Surrogate-model predictions

Calculations on the N_i defect paired with a vacancy left by a missing Hf atom at nearest-neighbour distance in monoclinic HfO2 with ML-HSE06 yield a binding energy (Fermi level at the conduction band's bottom) of -1.14 eV.

Calculations on Be replacing a Si atom next to Ge on the Si site in 3C-SiC in F-43m with ML-HSE06 yield a pair binding energy (Be_Si(-1) + Ge_Si(0) → Be_Si–Ge_Si(-1)) of -0.03 eV.